a film of cubic aluminum(111) on cubic triiron silicide (110) was studied in ML-r2SCAN+rVV10 (remark: this method failed a lab check), where its work of separation equals 3.33 J/m².